Rough figures, taken from calculations and perturbed at random.

Going by approximate DFT-HSE06, the migration barrier in the (0 0 1) plane for migration of the W interstitial in gallium(III) nitride (GaN) (doubly positive, unpaired electrons: 2) should be about 1.16 eV.
With the approximate DFT-r2SCAN functional, the migration barrier for 3D diffusion for Zr migration by the interstitial mechanism in ZnSe (F-43m, zinc-blende, charge +1, unpaired electrons: 3) (remark: The search reached its limit of time before it had tried every likely hop, so a lower path is likelier than usual; If the spin changes on the way, to 1 unpaired electrons, the barrier in r2SCAN could be as low as 0.78 eV) works out to about 1.83 eV.
The approximate DFT-r2SCAN number for the migration barrier for 3D diffusion of V_{B}-mediated Al_{B} diffusion in boron arsenide (BAs) (No. 216, zinc-blende, triply negative) (remark: The r2SCAN search in 216 sites also met a path whose top is at only about 3.4 eV) is 3.62 eV.
Going by approximate DFT-HSE06, the Em along [0 1 0] for migration of the P interstitial in gallium(III) oxide (Ga2O3) (No. 12, β-phase, net charge +5) (remark: In r2SCAN a form with the displaced host atom further from the guest, or the host further rearranged, lies up to 0.2 eV below the lowest compact form) should be about 2.7 eV.
Q: What is the approximate DFT-r2SCAN migration barrier for 3D diffusion for migration of the He interstitial in copper (Cu)? A: about 0.08 eV.
As for migration of the Au interstitial in ordered In0.5Ga0.5As (No. 115, ordered zinc-blende, singly positive), the migration barrier in the (0 0 1) plane with approximate DFT-HSE06 comes out at about 0.5 eV.
The migration barrier for 3D diffusion for Ca migration by the interstitial mechanism in BAs (F-43m, zinc-blende, charge +2), according to approximate DFT-HSE06, is about 2.55 eV.
In the case of Ge migration by the interstitial mechanism in SiC (F-43m, 3C, charge 0), the migration barrier for 3D diffusion from approximate DFT-r2SCAN is about 1.97 eV.
The short answer is that the approximate DFT-r2SCAN migration barrier in the (0 0 1) plane for migration of the Ge interstitial in tungsten diselenide (WSe2) (No. 194, bulk 2H, net charge 0, unpaired electrons: 2) (remark: r2SCAN's barrier changed by -0.14 eV from the smaller supercell to the larger, so it may not be converged in the cell's size; If the spin changes on the way, to 0 unpaired electrons, the barrier in r2SCAN could be as low as 0.63 eV; If the spin changes on the way, to 0 unpaired electrons, the barrier in HSE06 could be as low as 0.56 eV) is 0.51 eV.
With the approximate DFT-r2SCAN functional, the migration barrier for 3D diffusion for V_{W}-mediated Pd_{W} diffusion in tungsten (W) works out to 2.1 eV.
For the migration barrier for 3D diffusion of V_{Ge}-mediated Si_{Ge} diffusion in germanium (Ge) (doubly negative, unpaired electrons: 2) (remark: The lowest form has the vacancy as far from the guest as the definition allows, so they may repel, and be kept together only by the definition; At the lowest form or the saddle a carrier is only weakly bound, and spreads over much of the supercell; If the spin changes on the way, to 0 unpaired electrons, the barrier in r2SCAN could be as low as 0.39 eV; If the spin changes on the way, to 0 unpaired electrons, the barrier in HSE06 could be as low as 0.41 eV), approximate DFT-HSE06 yields about 0.8 eV.
For reference, the approximate DFT-HSE06 migration barrier for 3D diffusion for migration of the Br interstitial in yttrium oxyfluoride (YOF) (No. 166, rhombohedral, singly positive) is about 1.8 eV.
The approximate DFT-r2SCAN number for the migration barrier for 3D diffusion of migration of the Si interstitial in zirconium dioxide (ZrO2) (No. 137, tetragonal, net charge +4) (remark: The lowest form's or the saddle's largest moves, in the smaller cell and then in HSE06, add up to over 0.8 Å, so HSE06's value is less sure) is 2.5 eV.
Property: migration barrier for 3D diffusion; system: migration of the vanadium interstitial in ordered Si0.5Ge0.5 (No. 216, ordered zinc-blende, doubly positive, unpaired electrons: 3); approximate DFT-r2SCAN value: about 1.61 eV.
Checked the approximate DFT-HSE06 migration barrier for 3D diffusion for As migration by the interstitial mechanism in ZnTe (F-43m, zinc-blende, charge -1) and got about 1.02 eV.
Applied to Ni migration by the interstitial mechanism in ZrSiO4 (I41/amd, zircon-type, charge 0), approximate DFT-r2SCAN gives the Em along [0 0 1] as about 0.38 eV.
